Machine-learning estimates for known or invented materials (not first-principles results)

When Pm-3n Nb3Pt(110) on I41/a CaWO4(001) is calculated with ML-r2SCAN+rVV10 with HSE06 band edges (remark: this method failed a lab check), the ΦBn is 0.8 eV.
We ran ML-DFT-r2SCAN on Sn8Ir3Ru (210) in No. 221 and found that its work function Φ is 4.4 eV.
We ran ML-r2SCAN with HSE06 band edges on 4H-SiC(000-1) contacted by Ti3Ga (remark: this method failed a lab check) and found that its ΦBn is 0.7 eV.
We ran ML-DFT-r2SCAN on Hg3La4CaN4O4 in No. 25 and found that its estimated band gap is 1.1 eV.
We ran ML-r2SCAN+rVV10 on hexagonal TaB2(0001)/orthorhombic Al2TiO5(011) (remark: this method failed a lab check) and found that its W_sep is 1.9 J m⁻².
When Rh(001) on Ta2O5(100) (B-type pentoxide structure) is calculated with ML-r2SCAN+rVV10 with HSE06 band edges, the ΦBn is 1.4 eV.
When amorphous Ge–Te–S (35 at.% Ge, 39 at.% Te and 26 at.% S) is calculated with ML-DFT-r2SCAN (remark: a learned potential made the glass), the dielectric constant κ (static) is 17.
We ran ML-DFT-r2SCAN on Al and Ta on each other's sites in Ta8Mn3AlMo3 in Immm (charge: 0) and found that its formation energy of a close antisite pair is 0.0 eV.
When amorphous Si41Ni40Sc19 oxynitride with 50% N is calculated with ML-DFT-r2SCAN (remark: a learned potential made the glass), the dielectric constant κ (static) is 12.
We ran ML-DFT-r2SCAN on Sn2Al2O7 (311) in No. 227 and found that its ionisation energy is 6.5 eV.
When amorphous Zr54Al46 oxynitride with 16% N is calculated with ML-r2SCAN+rVV10 (remark: a learned potential made the glass), the formation energy is -3.1 eV/atom.
We ran ML-DFT-r2SCAN on Al5C3As in No. 186 and found that its static relative permittivity is 16.
When Fe2Ba2P4O11 in No. 140 is calculated with ML-r2SCAN+U and HSE06, the optical dielectric constant is 3.1.
When Ra2ZnSb2 in Cmc21 (temperature: 300) is calculated with ML-r2SCAN+rVV10, the isotopically pure average lattice thermal conductivity at room temperature (r2SCAN, BTE) is 0.9 W/m-K.
When C2H8I2N4NiS2 in Cc is calculated with ML-r2SCAN+rVV10, the effective mass (holes) is 4 m0.
When the (0001) surface of MoPd3Sn3 in P63/m is calculated with ML-BEEF-vdW, on RPBE's structures, the E_ads(H) from BEEF-vdW is -0.3 eV.